# Neural-network predictions for known or invented materials (not simulated directly)

crystal, symmetry, functional, direct absorption at 589 nm [per μm]
Al4 C3 La1 N1, C2/m, ML-r²SCAN shifted to the HSE06 gap+SOC, 8.0